Estimated by a model fitted to DFT

estimated hybrid DFT (HSE06) run on diamond cubic Si (Fd-3m), Co on Si's site next to interstitial C finished: binding energy ((Co_{Si}-C_{i})[+1] formed from Co_{Si}[0] + C_{i}[+1], positive means attraction) = 1.35 eV
ML-estimated hybrid DFT (HSE06) run on monoclinic HfO2, complex formed by F at an interstitial site and a Nb atom occupying a Hf lattice site (remark: shallow levels aren't counted) finished: trap level Et − Ev (-1/-2) = 4.68 eV
estimated hybrid DFT (HSE06) run on α-Al2O3 (R-3c), complex formed by H at an interstitial site and a Li atom occupying an Al lattice site finished: binding energy ((Li_{Al}-H_{i})[+1] formed from Li_{Al}[0] + H_{i}[+1], positive means attraction) = 1.12 eV
ML-hybrid DFT (HSE06) run on beta-Si3N4, complex formed by O at an interstitial site and a Be atom occupying a Si lattice site finished: binding energy ((Be_{Si}-O_{i})[-1] formed from Be_{Si}[-1] + O_{i}[0], positive means attraction) = 1.26 eV
ML-predicted DFT (r2SCAN) run on 4H-SiC, N–vacancy pair moving on the C sublattice, 3+ charge state finished: migration barrier = 4.55 eV
ML-estimated hybrid DFT (HSE06) run on wurtzite GaN (P63mc), complex formed by Be at an interstitial site and a S atom occupying a N lattice site finished: binding energy (neutral pair from neutral constituents, positive means attraction) = -0.38 eV
estimated hybrid DFT (HSE06) run on c-In2O3, complex formed by a P atom occupying an In lattice site and a K atom occupying an In lattice site finished: binding energy (neutral pair from neutral constituents, positive means attraction) = 5.29 eV
ML-estimated DFT (r2SCAN) run on zinc-blende GaP, diffusion of interstitial Ni, 2+ charge state finished: migration barrier = 0.81 eV
ML-predicted hybrid DFT (HSE06) run on HfZrO4 (Pc), Si on Hf's site next to interstitial O, an ordered alloy (remark: shallow levels aren't counted) finished: trap level Et − Ev (-2/-3) = 5.53 eV
ML-estimated hybrid DFT (HSE06) run on monoclinic Ga2O3, complex formed by Ni at an interstitial site and a Li atom occupying a Ga lattice site (remark: shallow levels aren't counted) finished: trap level Et − Ev (+1/0) = 0.94 eV
ML-DFT (r2SCAN) run on Ge (Fd-3m), Ru migration by the interstitial mechanism, diamond-cubic, charge +3 finished: migration barrier = 0.88 eV
ML-predicted hybrid DFT (HSE06) run on MgO (Fm-3m), Al on Mg's site next to La on Mg's site finished: binding energy ((Al_{Mg}-La_{Mg})[+1] formed from Al_{Mg}[+1] + La_{Mg}[+1] + e⁻, positive means attraction) = -0.07 eV
ML-hybrid DFT (HSE06) run on wurtzite AlN (P63mc), Ga on N's site next to Sn on Al's site finished: binding energy ((Ga_{N}-Sn_{Al})[0] formed from Ga_{N}[-1] + Sn_{Al}[+1], positive means attraction) = 1.54 eV
estimated hybrid DFT (HSE06) run on CaF2 (Fm-3m), Lu on Ca's site next to Si on F's site (remark: shallow levels aren't counted) finished: trap depth Ec − Et (0/-1) = 3.52 eV
estimated DFT (r2SCAN) run on zircon-type HfSiO4, diffusion of interstitial Au, 2+ charge state finished: migration barrier = 0.54 eV